Machine-learning estimates, not calculations

rutile germania, Ga hopping between interstitial positions, 1+ charge state; ML-estimated r2SCAN; migration barrier 0.8 eV
bixbyite In2O3 (space group Ia-3), vacancy of O next to interstitial Fe; estimated HSE06; pairing energy (energy released on pairing) for V$_{\mathrm{O}}^{+}$ + Fe$_{\mathrm{i}}^{0}$ ⇌ (V$_{\mathrm{O}}$–Fe$_{\mathrm{i}}$)$^{+}$ 0.68 eV
monoclinic zirconium dioxide, complex of a Na-for-Zr substitution and a Ta-for-Zr substitution; ML-HSE06 (remark: shallow levels aren't counted); (2+/0) charge transition level above the VBM 0.56 eV
monoclinic HfO2 (space group P21/c), Nb on Hf's site next to interstitial Cu; ML-estimated HSE06 (remark: shallow levels aren't counted); (3+/2+) charge transition level above the VBM 2.08 eV
alpha-aluminum oxide (space group R-3c, #167), complex of a C-for-Al substitution and a Re-for-Al substitution; ML-HSE06; pairing energy (energy released on pairing) for neutral defects 1.93 eV
4H-silicon carbide, Co hopping between interstitial positions, 1+ charge state; ML-predicted r2SCAN; migration barrier 2.23 eV
low quartz (silicon dioxide), complex of a C-for-Si substitution and a Fe-for-Si substitution; estimated HSE06 (remark: shallow levels aren't counted); (−/2−) charge transition level above the VBM 7.64 eV
beta-gallium(III) oxide (space group C2/m, #12), complex of a La-for-Ga substitution and a Mo-for-Ga substitution; ML-estimated HSE06; pairing energy (energy released on pairing) for La$_{\mathrm{Ga}}^{0}$ + Mo$_{\mathrm{Ga}}^{3+}$ ⇌ (La$_{\mathrm{Ga}}$–Mo$_{\mathrm{Ga}}$)$^{3+}$ 0.12 eV
monoclinic HfZrO$_{4}$ (HZO) (space group Pc, #7), complex of a B-for-Zr substitution and interstitial O, ordered mixed crystal; surrogate HSE06 (remark: shallow levels aren't counted); (2+/+) charge transition level below the CBM 4.77 eV
ordered zinc-blende SiGe, Be hopping between interstitial positions, neutral charge state; ML-predicted r2SCAN; migration barrier 0.73 eV